Surrogate-model predictions

| compound | method | remark | work of separation [J/m²] |
|---|---|---|---|
| Al₄C₃(0001) (R3̄m)/Rb₂Te(111) (Fm3̄m) stack | ML-predicted r²SCAN+rVV10 | - | 0.28 |
| ZnGeN₂(010) (Pna2₁)/CaHCl(001) (P4/nmm) stack | ML-predicted r²SCAN+rVV10 | - | 0.88 |
| ScSb(100) (Fm3̄m)/NbP(001) (I4₁md) stack | ML-predicted r²SCAN+rVV10 | - | 2.56 |
| Al3Sc(111) on RuSi(110) (caesium chloride structure) | ML-predicted r²SCAN+rVV10 | this method has passed no lab check, and failed one on pairs that react | 2.98 |
| InSe(0001) (P6̄m2)/RbHoS₂(0001) (R3̄m) stack | ML-predicted r²SCAN+rVV10 | - | 0.21 |
| P4/nmm LiOH(001) on Pbca ZnSb(100) | ML-predicted r²SCAN+rVV10 | - | 0.14 |
| Pm-3m Sc3InN(110) on R-3m RbHoSe2(10-14) | ML-predicted r²SCAN+rVV10 | this method failed a lab check: work of separation | 1.09 |
| Ba₅Ta₄O₁₅(0001) (P3̄m1)/CaMg₂As₂(0001) (P3̄m1) stack | ML-predicted r²SCAN+rVV10 | - | 0.75 |
| SrMg(111) (Pm3̄m)/Na(100) (Im3̄m) stack | ML-predicted r²SCAN+rVV10 | - | 0.73 |
| LaPd₃(100) (Pm3̄m)/RbN₃(112) (I4/mcm) stack | ML-predicted r²SCAN+rVV10 | this method failed a lab check: work of separation | 0.67 |
| Cu₂SnTe₃(010) (Imm2)/CeO₂(110) (Fm3̄m) stack | ML-predicted r²SCAN+rVV10 | this method failed a lab check: work of separation | 0.44 |
| ZrIr₃(100) (Pm3̄m)/Pt(111) (Fm3̄m) stack | ML-predicted r²SCAN+rVV10 | - | 5.27 |
| NbRh₃(110) (Pm3̄m)/CaS(100) (Fm3̄m) stack | ML-predicted r²SCAN+rVV10 | this method failed a lab check: work of separation | 1.53 |
| I4/mcm Ta2B(211) on Pm-3m YbHg(100) | ML-predicted r²SCAN+rVV10 | - | 2.64 |
| Fm-3m Pd(100) on I4/mmm Pt2Si(101) | ML-predicted r²SCAN+rVV10 | - | 3.26 |
| Pnnm NiSb2(010) on Pnma ZrPtGe(101) | ML-predicted r²SCAN+rVV10 | - | 2.44 |